# Machine-learning estimates for materials that may not exist

## tetragonal Ag₂BScTe₄ (#82), point defect Te_Sc
ML-DFT-HSE06 results
remark: further charges may be stable
(+1/0) level relative to the valence band maximum: 0.48 eV

## MgZn3O4 (Cm), Al on Mg's site
ML-r2SCAN with HSE06 band edges results
remark: further charges may be stable
(+1/0) level relative to the valence band maximum: 3.03 eV

## Ag2CdSiSe3S (Cm), O on Se's site
ML-DFT-HSE06 results
remark: further charges may be stable
(+1/0) level relative to the valence band maximum: 0.01 eV

## tetragonal AlH₄Rb (#137), point defect Alᵢ
ML-r2SCAN with HSE06 band edges results
remark: further charges may be stable
(+1/0) level relative to the valence band maximum: 4.00 eV

## triclinic Bi₂O₂₁S₆ (#2), point defect Va_O
ML-r2SCAN with HSE06 band edges results
remark: further charges may be stable
(+1/0) level relative to the valence band maximum: 1.45 eV

## CdZn4Se5 (I-4m2), Al on Zn's site
ML-r2SCAN with HSE06 band edges results
remark: further charges may be stable
(+1/0) level relative to the valence band maximum: 2.08 eV

## monoclinic niobium triselenide (#14), point defect Br_Se
ML-r2SCAN+rVV10 with HSE06 band edges results
remark: further charges may be stable
(+1/0) level relative to the valence band maximum: 0.31 eV

## monoclinic Ba₅O₆Sr (#12), point defect Pr_Sr
ML-DFT-HSE06 results
remark: further charges may be stable; 4f levels left out
(+1/0) level relative to the valence band maximum: 3.49 eV

## monoclinic aluminum orthoniobate (#12), point defect F_O
ML-DFT-HSE06 results
remark: further charges may be stable
(+1/0) level relative to the valence band maximum: 4.07 eV

## tetragonal cadmium germanium diarsenide (#122), point defect Hᵢ
ML-DD-RSH-CAM results
remark: further charges may be stable
(+1/0) level relative to the valence band maximum: 0.53 eV

## tetragonal calcium metastannate (#140), point defect Caᵢ
ML-r2SCAN with HSE06 band edges results
remark: further charges may be stable
(+1/0) level relative to the valence band maximum: 4.02 eV

## CaAg2GeS4 (I222), Ca on Ge's site
ML-r2SCAN+rVV10 with HSE06 band edges results
remark: further charges may be stable
(+1/0) level relative to the valence band maximum: 0.01 eV